Machine-learning estimates, not calculations

We ran ML-predicted HSE06 on a Li–Nb defect pair ($\mathrm{Li_{i}}$–$\mathrm{Nb_{Hf}}$) in m-HfO$_2$ (remark: shallow levels aren't counted) and found that its (−1/−2) CTL above the VBM is 5.66 eV.
When an Y–F defect pair (YGa–FN) in GaN is calculated with estimated HSE06 (remark: shallow levels aren't counted), the (+2/0) CTL below the CBM is 0.66 eV.
We ran surrogate HSE06 on a Mg–C defect pair (MgAl–CAl) in theta-Al$_2$O$_3$ and found that its binding energy for E$_F$ at the VBM (positive means attraction) is 0.6 eV.
We ran estimated HSE06 on a Se–Ge defect pair (SeC–GeSi) in 4H-SiC (remark: shallow levels aren't counted) and found that its (+2/+1) CTL above the VBM is 2.48 eV.
When a Zr–Na defect pair (ZrLa–NaLa) in A-La$_2$O$_3$ is calculated with surrogate HSE06, the binding energy for ($\mathrm{Na_{La}}$–$\mathrm{Zr_{La}}$)$^{•}$ formed from $\mathrm{Na_{La}}^{×}$ + $\mathrm{Zr_{La}}^{•}$ (positive means attraction) is 0.57 eV.
When a H–Si defect pair ($\mathrm{H_{i}}$–$\mathrm{Si_{O}}$) in romarchite (SnO) is calculated with surrogate HSE06, the binding energy for neutral pair from neutral constituents (positive means attraction) is 0.52 eV.
We ran surrogate HSE06 on Fe on Ge's site next to interstitial Cr in α-quartz GeO2 (P3121) (remark: shallow levels aren't counted) and found that its (+1/0) CTL above the VBM is 3.49 eV.
We ran ML-HSE06 on In on Ga's site next to Sc on Ga's site in zinc-blende GaAs (F-43m) and found that its binding energy for E$_F$ at the CBM (positive means attraction) is -0.01 eV.